# Learned estimates of DFT results for real and hypothetical materials

ML-r2SCAN run on Zn3Zr20HfS13 (#86) finished: estimated band gap = 0.00 eV
ML-HSE06 + spin-orbit coupling run on aluminum phosphide/AlAs0.1875P0.8125 heterostructure on GaAs(110) (remark: this method failed a lab check) finished: E_v(AlP) - E_v(AlAs0.1875P0.8125) = -0.09 eV
ML-r2SCAN+rVV10 run on LiBe2GaSe4 (Pmn21) finished: mean κ_lat at 300 K with no phonon–isotope scattering (r2SCAN phonon BTE) = 16.9 W/m-K
ML-HSE06 run on Sc4Ca3O9 (#38) finished: estimated band gap = 4.56 eV
ML-HSE06 + spin-orbit coupling run on Hg0.5Cd0.5Se/AlAs0.1875Sb0.8125 heterostructure on InP(001) (remark: this method failed a lab check) finished: E_c(AlAs0.1875Sb0.8125) - E_c(Hg0.5Cd0.5Se) = 1.42 eV
ML-r2SCAN run on C12H20O4 (#4), (110) slab finished: IP = 5.97 eV
ML-r2SCAN+rVV10 with HSE06 band edges run on interface between calcium (001) and rhombohedral perovskite-structured lanthanum aluminate (11−20) finished: barrier height Φ_Bn = 0.68 eV
ML-r2SCAN+rVV10 run on Ta2Se–lead iodide monolayer interface finished: ideal work of separation (unrelaxed) = 0.22 J/m²
ML-r2SCAN run on CuNi deposited on a-HfO2, interfacial oxygen 7 nm⁻² (remark: a learned potential made the glass) finished: work of separation W_sep without relaxation = 2.68 J/m²
ML-r2SCAN run on SnTiLi (#129) finished: rigidity modulus = 30.1 GPa
ML-HSE06 run on TaLuCaO5 (#15), (110) slab, from the bulk band edges finished: IP = 6.86 eV
ML-r2SCAN run on GaInZn8Mg5La5 (#143), (41-50) slab finished: surface energy γ = 1.00 J/m²
ML-HSE06 run on Ti2HfSb4 (#187) finished: estimated band gap = 0.00 eV
ML-r2SCAN run on Cr3V3As2 (#155), (21-31) slab finished: WF = 3.97 eV
ML-r2SCAN+U run on Ra2Fe3HPa6O22 (#2) finished: effective mass of electrons = 26.3 m_e
ML-r2SCAN run on PoSe2 (P-3m1) finished: bulk modulus B_0 = 20.2 GPa
ML-r2SCAN run on Cu6ScSiAs3 (#187) finished: intraband plasma frequency = 3.38 eV
ML-r2SCAN run on amorphous SiO2/HfO2 stack with an oxide layer whose cations are 75% tellurium and 25% cerium (remark: a learned potential made the glass; this method failed a lab check; the HfO2 is largely crystalline) finished: ΔV_th = -0.744 V
ML-r2SCAN run on amorphous SiO2/HfO2 stack with an oxide layer whose cations are 75% cesium and 25% promethium (remark: a learned potential made the glass; this method failed a lab check; the HfO2 is largely crystalline) finished: ΔV_th = -1.821 V
ML-r2SCAN+U run on Fr2KV3F12 (R-3) finished: hole effective mass m_h* = 26.3 m_e
ML-r2SCAN run on glassy Si–Mg–Sc–O (17.9 at.% Si, 16.3 at.% Mg, 5.6 at.% Sc and 60.3 at.% O) (remark: a learned potential made the glass) finished: estimated band gap E_g including band-tail states = 4.33 eV
ML-r2SCAN+rVV10 with HSE06 band edges run on cubic cesium hexachloroplatinate (111) contacted by hexagonal Ti2AlC (0001) (remark: this method failed a lab check) finished: barrier height Φ_Bn = 0.84 eV
ML-r2SCAN+rVV10 run on glassy La–Al–Zr–O (26.7 at.% La, 8.6 at.% Al, 3.9 at.% Zr and 60.8 at.% O) (remark: a learned potential made the glass) finished: density = 5.67 g/cc
ML-r2SCAN run on V2LiF6 (#150) finished: bulk modulus B_0 = 77 GPa
ML-r2SCAN with HSE06's shift run on glassy Sn–In–Ga–O (26.1 at.% Sn, 5.9 at.% In, 2.8 at.% Ga and 65.2 at.% O) (remark: a learned potential made the glass; this method failed a lab check) finished: estimated optical band gap (Tauc) = 2.19 eV
ML-r2SCAN run on Rh12Pt2CuCo (#142) finished: intraband plasma frequency = 4.63 eV
ML-r2SCAN run on TaAg deposited on a-HfO2 (remark: a learned potential made the glass; this method failed a lab check) finished: eWF = 3.82 eV
ML-r2SCAN run on glassy Hf–Al–Ti–O (19.4 at.% Hf, 11.3 at.% Al, 4.6 at.% Ti and 64.8 at.% O) (remark: a learned potential made the glass) finished: low-frequency dielectric constant = 16.8
ML-r2SCAN run on La4Zn4CuGePd2 (#82) finished: intraband plasma frequency = 2.59 eV
ML-r2SCAN+D3 run on amorphous Te36Sb17S47 (remark: a learned potential made the glass) finished: energy of formation (E_form) = -0.03 eV atom⁻¹
ML-HSE06 run on glassy Si–Sc–Ti–O–N (22.2 at.% Si, 7.8 at.% Sc, 5.3 at.% Ti, 60.8 at.% O and 3.9 at.% N) (remark: a learned potential made the glass) finished: estimated band gap E_g including band-tail states = 4.11 eV
ML-r2SCAN+rVV10 with HSE06 band edges run on orthorhombic indium vanadate (011) contacted by bcc radium (100) (remark: this method failed a lab check) finished: barrier height Φ_Bn = 0.59 eV